Neural-network predictions for known or invented materials (not calculations)

Calculations on YGeIn in P-62m with ML-DFT (r2SCAN) yield an electron-phonon resistivity at 300 K of 61 μΩ cm.

With ML-DFT (r2SCAN), we obtain for Ga3Yb2 in Cmcm an electron-phonon resistivity at 300 K of 38.4 μΩ cm.

With ML-DFT (r2SCAN), we obtain for Ba5HfMg4AlIr2 in P4/mmm an electron-phonon resistivity at 300 K of 67 μΩ cm.

Calculations on PdNi5Ga3La9 in Cmmm with ML-DFT (PBEsol) yield an electron-phonon resistivity at 300 K of 140 μΩ cm.

With ML-DFT (PBEsol), we obtain for Ti2BN in C2/m an electron-phonon resistivity at 300 K of 24.2 μΩ cm.

Calculations on TiNiN2 in Amm2 with ML-DFT (r2SCAN) yield an electron-phonon resistivity at 300 K of 45.0 μΩ cm.

Calculations on Ba6Th2SbPd6S12 in Pm-3n with ML-DFT (r2SCAN) yield an electron-phonon resistivity at 300 K of 90 μΩ cm.

Calculations on Au4TiHo in Pbam with ML-DFT (PBEsol) yield an electron-phonon resistivity at 300 K of 42.4 μΩ cm.

Calculations on Sn3Au3K in P2/m with ML-DFT (PBEsol) yield an electron-phonon resistivity at 300 K of 34.4 μΩ cm.

With ML-DFT (r2SCAN), we obtain for Ni4Ga3Hf35Sb29 in P4 an electron-phonon resistivity at 300 K of 58 μΩ cm.

With ML-DFT (r2SCAN), we obtain for LaZr2 in I4/mmm an electron-phonon resistivity at 300 K of 55 μΩ cm.

With ML-DFT (PBEsol), we obtain for Fe2In in Fd-3m an electron-phonon resistivity at 300 K of 18.6 μΩ cm.